Al2TaSbS8 [P-4] by ML-r2SCAN => r²SCAN bandgap excluding SOC 0.99 eV
CsAc(SO$_{4}$)$_{2}$ [#148] by ML-r2SCAN => r²SCAN bandgap excluding SOC 6.52 eV
Na$_{2}$TlInI$_{6}$ [#148] by ML-r2SCAN => r²SCAN bandgap excluding SOC 1.97 eV
AgIn$_{3}$P$_{2}$Se$_{2}$ [#115] by ML-r2SCAN => r²SCAN bandgap excluding SOC 0.47 eV
MgSiGe$_{17}$Te$_{2}$O$_{3}$ [#11] by ML-r2SCAN => r²SCAN bandgap excluding SOC 0.26 eV
Ba3Ca3Si4O14 [P1] by ML-r2SCAN => r²SCAN bandgap excluding SOC 5.19 eV
C38H28Mo2O8 [Pmc21] by ML-r2SCAN => r²SCAN bandgap excluding SOC 2.31 eV
KNaAgPO$_{4}$ [#2] by ML-r2SCAN => r²SCAN bandgap excluding SOC 2.72 eV
K$_{3}$NaC$_{8}$N$_{12}$ [#131] by ML-r2SCAN => r²SCAN bandgap excluding SOC 4.84 eV
Sr$_{8}$P$_{5}$H [#82] by ML-r2SCAN => r²SCAN bandgap excluding SOC 1.88 eV
Y$_{3}$SCl$_{7}$ [#156] by ML-r2SCAN => r²SCAN bandgap excluding SOC 4.16 eV
Ca$_{3}$Ti$_{5}$Cd$_{3}$O$_{15}$ [#5] by ML-r2SCAN => r²SCAN bandgap excluding SOC 0.49 eV
C14H24Br6O12S2Ni [P-1] by ML-r2SCAN => r²SCAN bandgap excluding SOC 2.94 eV
LaHfSbO$_{6}$ [#148] by ML-r2SCAN => r²SCAN bandgap excluding SOC 4.56 eV
Tl$_{2}$SeBr$_{2}$F$_{4}$ [#139] by ML-r2SCAN => r²SCAN bandgap excluding SOC 2.37 eV
C18H30N4O8S2 [P-1] by ML-r2SCAN => r²SCAN bandgap excluding SOC 3.35 eV
CsIn$_{2}$Br$_{3}$ [#26] by ML-r2SCAN => r²SCAN bandgap excluding SOC 2.10 eV
Sr3Bi2Te2S4 [R-3m] by ML-r2SCAN => r²SCAN bandgap excluding SOC 1.26 eV
Bi$_{3}$SbAs$_{2}$S$_{6}$ [#2] by ML-r2SCAN => r²SCAN bandgap excluding SOC 1.20 eV
BaBeNb$_{8}$SiO$_{24}$ [#2] by ML-r2SCAN => r²SCAN bandgap excluding SOC 2.98 eV
silicon tetrafluoride (SiF$_{4}$) [#43] by ML-r2SCAN => r²SCAN bandgap excluding SOC 8.18 eV
Rb2YPuS4 [P2/m] by ML-r2SCAN => r²SCAN bandgap excluding SOC 0.85 eV
YIn$_{2}$ScS$_{6}$ [#15] by ML-r2SCAN => r²SCAN bandgap excluding SOC 2.02 eV
C$_{10}$H$_{12}$O$_{8}$ [#4] by ML-r2SCAN => r²SCAN bandgap excluding SOC 4.77 eV
Tl3CaSr2F9 [P-3m1] by ML-r2SCAN => r²SCAN bandgap excluding SOC 4.77 eV
Sr$_{2}$PbS$_{4}$ [#62] by ML-r2SCAN => r²SCAN bandgap excluding SOC 2.10 eV
BaYAuS$_{3}$ [#63] by ML-r2SCAN => r²SCAN bandgap excluding SOC 1.94 eV
Li$_{2}$AcBSe$_{4}$ [#121] by ML-r2SCAN => r²SCAN bandgap excluding SOC 1.82 eV
Sr$_{4}$GaON$_{3}$ [#61] by ML-r2SCAN => r²SCAN bandgap excluding SOC 1.76 eV
Ta$_{5}$H$_{2}$N$_{9}$ [#47] by ML-r2SCAN => r²SCAN bandgap excluding SOC 1.02 eV
Mg$_{3}$ZnSe$_{4}$ [#215] by ML-r2SCAN => r²SCAN bandgap excluding SOC 2.84 eV
tungsten oxytetrachloride (WOCl$_{4}$) [#79] by ML-r2SCAN => r²SCAN bandgap excluding SOC 2.07 eV